- Sc2BiTe (Cmcm, No. 63): ML-r2SCAN meta-GGA bulk modulus under hydrostatic loading 63 GPa
- Ca2RhRuGa (Imm2, No. 44): ML-r2SCAN meta-GGA bulk modulus under hydrostatic loading 81 GPa
- Y2Pd3PtGe4 (P-4m2, No. 115): ML-r2SCAN meta-GGA bulk modulus under hydrostatic loading 128 GPa
- Cu9SnGe2Te6 (Cmmm, No. 65): ML-r2SCAN meta-GGA bulk modulus under hydrostatic loading 66 GPa
- Ru2O3(SO3) (P-3m1): ML-r²SCAN+rVV10 bulk modulus under hydrostatic loading 105 GPa
- Al8Co2Ir6PdPt6 (P-3m1, No. 164): ML-r2SCAN meta-GGA bulk modulus under hydrostatic loading 230 GPa
- Zr4Fe2C (Fd-3m, No. 227): ML-r2SCAN meta-GGA bulk modulus under hydrostatic loading 130 GPa
- Zr3Ni2Rh2Bi4 (Pm, No. 6): ML-r2SCAN meta-GGA bulk modulus under hydrostatic loading 112 GPa
- Ta2V3W9Se26 (Pnma, No. 62): ML-r²SCAN+rVV10 bulk modulus under hydrostatic loading 50 GPa
- Zr2GePTe2 (P-4m2): ML-r²SCAN+rVV10 bulk modulus under hydrostatic loading 38 GPa
- BaRhSi2 (Cmcm, No. 63): ML-r²SCAN+rVV10 bulk modulus under hydrostatic loading 81 GPa
- Hf6GeAs3P2 (C2/m): ML-r2SCAN meta-GGA bulk modulus under hydrostatic loading 135 GPa